Estimated by a model fitted to DFT

{"compound": "tetragonal MnGa(001)/hexagonal YCu5(10-10) interface", "method": "ML-r²SCAN+rVV10", "ideal work of separation [J/m^2]": 3.1}
{"compound": "tetragonal Co2B(110)/monoclinic Ta2O5(110) interface", "method": "ML-r²SCAN+rVV10", "remark": "this method failed a lab check: work of separation", "ideal work of separation [J/m^2]": 1.7}